ML-HSE06 predicts that orthorhombic SrCuMgSe3 (space group Cmcm, #63) has a predicted VBM–CBM gap of 0.00 eV.
ML-HSE06 predicts that Ba2InPaS6 (space group P21/c) has a predicted VBM–CBM gap of 2.79 eV.